Estimates, from a fitted model

Columns: ML-estimated compression modulus [GPa]; ML-estimated formation enthalpy [eV per atom]; ML-estimated Debye characteristic temperature [K]
EuPd3B0.3168Si0.0032 = 129 -0.67 224
trigonal Au0.33Pd0.67Te2 (P-3m1, No. 164) = 61 -0.22 191
Ti0.54V0.46 = 121 -0.02 279
YbPTe = 55 -1.18 211
Zr2InSn = 98 -0.60 273
CoPtCl6 = 27.8 -0.78 214
AlCrSb3 = 67 -0.17 244
Y2Bi3H15 = 29.9 -0.05 228
Ti10Nb7TlC13 = 203 -0.83 587
NiSiO3 = 141 -2.38 663
Cs2Mg2SnF10 = 42.8 -3.33 315
Mn3Co2Se8 = 54 -0.55 260
MnGa2 = 79 -0.19 378
Rb2Mg(CO3)2 = 49.8 -2.14 356
monoclinic TeCl0.25I0.75 (C2/m, No. 12) = 17.7 -0.16 131
Na2V3HO9 = 37.4 -2.24 375
NdAl3H12 = 31.5 -0.17 499
Cs6TeO6 = 26.9 -1.61 153
KLi6CaN3 = 49.5 -0.48 501
CeBi12Ru4 = 75 -0.13 171
Gd3TlSe2O5 = 81 -2.63 261
LaCo2 = 95 -0.10 212
Sr(CsO)2 = 33.6 -1.94 179
DyMn2Ge2 = 96 -0.55 335